## Cu2ZnSiTeS3 (Cm, #8), substitutional aluminum impurity at the silicon site (Al(Si))
ML-HSE06 results
remark: further charges may be stable
transition level above valence band (0/-1): 0.08 eV